# Values estimated by a neural network for known or invented materials (not first-principles results)

Within an ML model of a dielectric-dependent hybrid with spin–orbit coupling, Ag0.5K0.5NbO3/LaScO3, strained to NdScO3 (001) (remark: this method failed a lab check) is found to have a conduction band lineup (second layer measured from the first layer) of 3.1 eV. Within ML-r2SCAN meta-GGA, SrCaO2 (space group No. 166) is found to have an εs of 16. Within ML-r²SCAN+rVV10, a Nb (110)/Pd2Si (0001) stack (remark: this method failed a lab check) is found to have a reversible work per unit area to separate the interface into two free surfaces of 3.7 J m-2. Within an ML model of the study of a defect (r²SCAN+rVV10, against HSE06's band edges), the H interstitial in germanium dibromide (GeBr2) (space group No. 62) (remark: further charges may be stable) is found to have a mid-gap defect formation energy in the most favourable chemical-potential limit of 1.6 eV. Si covered by a-Ca0.8Si0.2O1.2 was studied in ML-r²SCAN with hybrid band edges (remark: a learned potential made the glass; this method failed a lab check), where its conduction band lineup (insulator measured from the semiconductor) equals 1.6 eV. Within ML-r2SCAN meta-GGA, RaBi2In2O7(001) (space group No. 136) is found to have a γ_surf of 0.6 J m-2. Cs6Cd7Hg3Te12Se (space group Imm2) was studied in ML-r²SCAN+rVV10, where its bulk modulus B equals 23 GPa. Within ML-r²SCAN+rVV10, H32C27BrN7O11 (space group No. 2) is found to have a bulk modulus B of 16 GPa.